Neural-network predictions for materials that may not exist.

According to ML-r²SCAN, the W-Ag compound W₆Ag₇ (space group No. 166) has a width of hyperbolic range of 0.00 eV.
At the ML-r²SCAN+rVV10 level, the Hf₂S (0001) [P6₃/mmc]/Sb (0001) [R-3m] interface shows a shortest distance across of 2.8 Å.